Provenance: each value below was estimated by a machine-learned model emulating the named method, and none was calculated or measured. Some random noise has been added.

ML-predicted r²SCAN | an extra vanadium atom between lattice sites at an interface site in the Cr/Ge (100) stack (remark: an idealized interface) | segregation energy (energy change on moving the dopant from inside the semiconductor to its most stable interface site) | about -4.2 eV
According to ML-predicted HSE06, the binding energy E_b (neutral defects, > 0 is attractive) for Be on Ge's site next to Sr on Ge's site in diamond-cubic Ge (Fd-3m) equals 1.5 eV.
For the work of separation of the interface between Fe (110) and Pt-terminated PtCoO<sub>2</sub> (0001) containing 1.5e15 C atoms per square centimetre (remark: this method has passed no lab check, and failed one on pairs that react), ML-predicted r2SCAN+rVV10 yields 4.5 J/m^2.
Within ML-predicted HSE06, the binding energy (positive if they attract) (between neutral defects) for a substitutional S atom complexed with a substitutional Cl atom in Si-I comes to about 2.7 eV.
Evaluating the film-substrate work of separation (including relaxation, with the impurity remaining on the surface where it is more stable) for Cu (111) bonded to IrO<sub>2</sub> (101) with O at an areal density of 2.0 nm^-2 in between (remark: not checked against measurements) with ML-predicted r²SCAN gives 2.2 J/m^2.
With exchange and correlation described by ML-predicted HSE06, the E_bind (neutral defects, positive means attraction) for interstitial Co next to interstitial Zn in rutile SnO2 (P42/mnm) is -0.29 eV.
